Values estimated by a neural network for possibly hypothetical materials (not first-principles results)

We ran ML-r2SCAN+U on Ni₂K₂Ge₂O₇(101̄0) surface (No. 162) and found that its IP is 4.32 eV. When the (130) surface of Ca3Lu4Ti4Ge2O21 (Pbcn) is calculated with ML-r2SCAN+rVV10, the IP is 6.15 eV.